Properties predicted by machine learning for possibly hypothetical materials (not calculations)

We ran ML-HSE06 + spin-orbit coupling on the In0.625Al0.1875Ga0.1875As/AlSb0.6875As0.3125 heterojunction, coherently strained to (110)-oriented InP (remark: this method failed a lab check) and found that its conduction-band edge of AlAs0.3125Sb0.6875 above that of In0.625Al0.1875Ga0.1875As is 0.61 eV.
When the In0.5625Al0.3125Ga0.125P/Ga0.1875In0.8125P heterojunction, coherently strained to (001)-oriented GaP0.625Sb0.375 is calculated with ML-HSE06 + spin-orbit coupling (remark: this method failed a lab check), the conduction-band edge of In0.8125Ga0.1875P above that of In0.5625Al0.3125Ga0.125P is -0.41 eV.
We ran ML-HSE06 + spin-orbit coupling on the In0.5625Ga0.4375As0.5625P0.4375/AlP0.125As0.875 heterojunction, coherently strained to (001)-oriented GaAs (remark: this method failed a lab check) and found that its conduction-band edge of AlAs0.875P0.125 above that of In0.5625Ga0.4375As0.5625P0.4375 is 0.25 eV.
When the In0.875Ga0.125As0.125P0.875/In0.125Al0.3125Ga0.5625As0.6875P0.3125 heterojunction, coherently strained to (001)-oriented AlP0.625Sb0.375 is calculated with ML-HSE06 + spin-orbit coupling (remark: this method failed a lab check), the conduction-band edge of In0.125Al0.3125Ga0.5625As0.6875P0.3125 above that of In0.875Ga0.125As0.125P0.875 is 0.46 eV.